Calculated results with some random noise added

Compound & System & Method & +1/-1 level relative to the VBM [eV] \\
\hline
wurtzite ZnO & Na substituting for Zn next to a vacant O site & approximate HSE06 & 2.19 \\